# Estimates from a network trained on simulations for materials that may not exist (not calculations)

[ML-r2SCAN] CuGdO3 [Pbcm], Gd_Cu + Cu_Gd antisite pair, charge: 0: energy required to interchange two atoms on nearby lattice sites = 3.56 eV
[ML-r2SCAN] Zr24CoBi8Pt3 [R3m], Bi and Pt on each other's sites, charge: 0: energy required to interchange two atoms on nearby lattice sites = 1.01 eV
[ML-r2SCAN] CoCr2Si [Imm2], Co_Cr + Cr_Co antisite pair, charge: 0: energy required to interchange two atoms on nearby lattice sites = 0.20 eV
[ML-r2SCAN] double perovskite barium calcium tungstate [Fm-3m], Ba_Ca + Ca_Ba antisite pair, charge: 0: energy required to interchange two atoms on nearby lattice sites = 3.28 eV
[ML-r2SCAN] SnBeMn [Pnma], Be_Mn + Mn_Be antisite pair, charge: 0: energy required to interchange two atoms on nearby lattice sites = 0.77 eV
[ML-r2SCAN] MoRbP₈ [P3̄1c], Mo–Rb antisite pair, charge: 0: energy required to interchange two atoms on nearby lattice sites = 4.83 eV
[ML-r2SCAN] MgIrIn [P42/mmc], In and Ir on each other's sites, charge: 0: energy required to interchange two atoms on nearby lattice sites = 2.03 eV
[ML-r2SCAN] LiNbCoGa [F-43m], Ga and Nb on each other's sites, charge: 0: energy required to interchange two atoms on nearby lattice sites = 1.96 eV
[ML-r²SCAN+rVV10] WOS [P-6m2], S_O + O_S antisite pair, charge: 0: energy required to interchange two atoms on nearby lattice sites = 1.47 eV
[ML-r²SCAN+rVV10] ordered In0.5Al0.5P [P3m1], P_In + In_P antisite pair, charge: 0: energy required to interchange two atoms on nearby lattice sites = 2.69 eV
[ML-r2SCAN] PtYAs [P-6m2], Pt_Y + Y_Pt antisite pair, charge: 0: energy required to interchange two atoms on nearby lattice sites = 6.08 eV
[ML-r2SCAN] C11H20PPd [P-1], Pd_C + C_Pd antisite pair, charge: 0: energy required to interchange two atoms on nearby lattice sites = 2.01 eV